Machine-learning estimates for real and hypothetical materials:

With ML-r2SCAN meta-GGA, we obtain for the (110) facet of RaSbCo3 (space group Pm-3m, #221) a surface formation energy of 0.6 J m-2.
Calculations on YScCo2Si (space group P1, #1) with ML-r2SCAN meta-GGA yield an estimated E_gap of 0.0 eV.
Calculations on the (100) facet of Pt4Br7F9 (space group P2, #3) with ML-RPBE yield a RPBE adsorption energy of S of 0.8 eV.
With an ML model of a learned potential, we obtain for amorphous Al87Ta13 oxide a mass per unit volume of 3.9 g/cc.
With ML-r²SCAN+U, we obtain for NaRhGeO4 (space group P21/m) (remark: without LO-TO splitting) a maximum zone-center phonon frequency (no LO-TO splitting) of 732 cm-1.
Calculations on a V(110) (Im-3m) contact to BeSiN2(100) (Pna21) with ML-r²SCAN+rVV10 with HSE06 band edges (remark: this method failed a lab check) yield an electron injection barrier of 3.0 eV.
Calculations on LaAlO3(10−14) covered by Rh(111) with ML-r²SCAN+rVV10 (remark: this method failed a lab check) yield an interface separation energy of 1.5 J m-2.
With an ML model of a dielectric-dependent hybrid+SOC, we obtain for the interface of PbSnO3 with BaTiO3 on SrTiO3(001) (remark: this method failed a lab check) a valence-band edge of PbSnO3 above that of BaTiO3 of 0.3 eV.